Surrogate-model predictions

Q: What does surrogate r2SCAN give for the -2 state of substitutional Si on the Zn sublattice diffusing with a Zn vacancy in ZnS (F-43m) (zinc-blende)?
A: The activation energy for migration is 1.69 eV.

Task: estimate the estimated HSE06 result for Y on Al's site next to interstitial C in alpha-Al2O3 (R-3c).
Answer: pair binding energy (Y_Al(0) + C_i(-2) → Y_Al–C_i(-2)) 0.72 eV

Task: estimate the estimated DFT-HSE06 result for a complex of substitutional Bi and substitutional vanadium in Ge (germanium).
Answer: binding energy (positive if they attract) (Fermi level at the valence band's top) -0.04 eV

Task: estimate the ML-predicted r2SCAN result for interstitial Au [+1] in InP (zinc-blende).
Answer: long-range migration barrier 0.7 eV

Task: estimate the surrogate HSE06 result for C on O's site next to Se on O's site in monoclinic Ga2O3.
Answer: pair binding energy at total charge +4 -0.12 eV

Task: estimate the ML-HSE06 result for one C atom in an interstitial position as a nearest neighbour of an extra C atom between lattice sites in quartz-type GeO2.
Answer: binding energy (positive if they attract) (C_i(+1) + C_i(+1) → C_i–C_i(+2)) 1.88 eV

Q: What does ML-predicted HSE06 give for a nearest-neighbor pair of a Co interstitial and C in place of one O atom in alpha-SnO (P4/nmm)?
A: The association energy for C_O(0) + Co_i(+1) → C_O–Co_i(+1) is 0.59 eV.

Task: estimate the ML-predicted r2SCAN result for vacancy-assisted F on Ta sites (with V_Ta) in Ta (bcc).
Answer: migration barrier 1.1 eV

Task: estimate the estimated HSE06 result for a complex of one Li atom in an interstitial position and the Mo-on-Ga substitution at nearest-neighbour separation in zinc-blende GaAs (F-43m).
Answer: binding energy (positive if they attract) (Mo_Ga(-1) + Li_i(+1) → Mo_Ga–Li_i(0)) 0.57 eV

Task: estimate the ML-HSE06 result for the 1NN complex of the Na_i defect with a single Cu interstitial in cubic In2O3.
Answer: binding energy (positive if they attract) (Cu_i(+2) + Na_i(+1) → Cu_i–Na_i(+3)) -0.56 eV

Q: What does ML-predicted HSE06 give for the Y-on-C substitution and Be on the C sublattice on neighbouring sites in diamond?
A: The E_B (neutral) is 6.2 eV.

Q: What does surrogate HSE06 give for the As_In-Li_Zn pair in crystalline InGaZnO4, with Ga and Zn ordered in rows?
A: The binding energy (positive if they attract) (As_In(+2) + Li_Zn(-1) → As_In–Li_Zn(+1)) is 0.78 eV.

Q: What does ML-HSE06 give for the P_Si-S_O complex in alpha-quartz SiO2 (P3221) (remark: shallow levels aren't counted)?
A: The +1/-1 charge-state transition energy above the VBM is 5.55 eV.

Q: What does ML-r2SCAN give for the 0 state of diffusing Ar interstitials in zinc-blende GaSb?
A: The activation energy for migration is 0.98 eV.

Task: estimate the estimated r2SCAN result for Fe_Zn + V_Zn complex in charge state 0 in ZnO (P63mc) (wurtzite).
Answer: migration barrier 1.33 eV

Q: What does surrogate r2SCAN give for As in interstitial configuration with charge +5 in cuprite Cu2O?
A: The migration barrier is 1.28 eV.